Estimated by a model fitted to DFT

Pnma YCrO3(001) on P42/mnm MgF2(110) by ML-predicted r2SCAN+rVV10 → work of separation W_sep 0.8 J/m2
copper dialuminide (101) [I4/mcm]/Ca3BiN(100) [Pm-3m] by ML-predicted r2SCAN+rVV10 (remark: this method failed a lab check: work of separation) → work of separation W_sep 1.7 J/m2
Cmcm LaRh(010) on Fm-3m LiI(100) by ML-predicted r2SCAN+rVV10 (remark: this method failed a lab check: work of separation) → work of separation W_sep 0.4 J/m2
niobium carbide (110)–cerium(001) interface by ML-predicted r2SCAN+rVV10 (remark: this method has passed no lab check, and failed one on pairs that react) → work of separation W_sep 4.1 J/m2
tricalcium tungstate (010) [P21/c]/magnesium aluminate (110) [Fd-3m] by ML-predicted r2SCAN+rVV10 → work of separation W_sep 2.6 J/m2
arsenic triselenide (010) [P21/c]/Mg3NF3(100) [Pm-3m] by ML-predicted r2SCAN+rVV10 → work of separation W_sep 0.3 J/m2
KDyS2(10-14) [R-3m]/bismuth indate (110) [Pna21] by ML-predicted r2SCAN+rVV10 → work of separation W_sep 0.9 J/m2
Pnma IrGe(001) on Pm-3m SrTiO3(100) by ML-predicted r2SCAN+rVV10 (remark: this method failed a lab check: work of separation) → work of separation W_sep 1.2 J/m2
P-6m2 NbN(10-10) on Pnma PbCl2(001) by ML-predicted r2SCAN+rVV10 (remark: this method failed a lab check: work of separation) → work of separation W_sep 0.4 J/m2
copper(100) [Fm-3m]/Ti2InN(0001) [P63/mmc] by ML-predicted r2SCAN+rVV10 → work of separation W_sep 4.1 J/m2
zirconium monogermanide (010) [Pnma]/indium bismuthide (102) [P4/nmm] by ML-predicted r2SCAN+rVV10 → work of separation W_sep 1.3 J/m2
Ga2AsP(100) [P-4m2] [zincblende (110)]/boron phosphide (110) [F-43m] by ML-predicted r2SCAN+rVV10 → work of separation W_sep 1.5 J/m2
niobium diselenide (0001) [P63/mmc]/magnesium germanide (111) [Fm-3m] by ML-predicted r2SCAN+rVV10 (remark: this method failed a lab check: work of separation) → work of separation W_sep 1 J/m2
sodium oxide (110)–strontium(111) interface by ML-predicted r2SCAN+rVV10 (remark: this method failed a lab check: a work of adhesion's change between two substrates) → work of separation W_sep 1 J/m2
sodium oxide (111)–ruthenium aluminide (110) interface by ML-predicted r2SCAN+rVV10 (remark: this method failed a lab check: a work of adhesion's change between two substrates) → work of separation W_sep 0.6 J/m2
P63/mmc Cd(10-10) on Fm-3m Rh(100) by ML-predicted r2SCAN+rVV10 → work of separation W_sep 3.5 J/m2
chromium aluminum carbide (0001) [P63/mmc]/Cs2P3(001) [Fmmm] by ML-predicted r2SCAN+rVV10 (remark: this method failed a lab check: work of separation) → work of separation W_sep 0.7 J/m2
Fm-3m NaCl(100) on C2/m BiSe2(100) by ML-predicted r2SCAN+rVV10 → work of separation W_sep 0.2 J/m2
Pm-3m LuMg(100) on P63/mmc PdTe(0001) by ML-predicted r2SCAN+rVV10 → work of separation W_sep 4 J/m2
lanthanum copper oxysulfide (102) [P4/nmm]/lead titanate (100) [Pm-3m] by ML-predicted r2SCAN+rVV10 → work of separation W_sep 1.5 J/m2
iron monoboride (210) [Pnma]/zirconium monosilicide (010) [Cmcm] by ML-predicted r2SCAN+rVV10 → work of separation W_sep 3 J/m2
antimony selenide (101) [Pnma]/zinc gallate (100) [Fd-3m] by ML-predicted r2SCAN+rVV10 → work of separation W_sep 0.9 J/m2
Hf(0001) on AlF3(10−10) (rhombohedral trifluoride structure) by ML-predicted r2SCAN+rVV10 (remark: this method failed a lab check: a work of adhesion's change between two substrates) → work of separation W_sep 1.7 J/m2
zirconium disilicide (021) [Cmcm]/vanadium(111) [Im-3m] by ML-predicted r2SCAN+rVV10 → work of separation W_sep 4.5 J/m2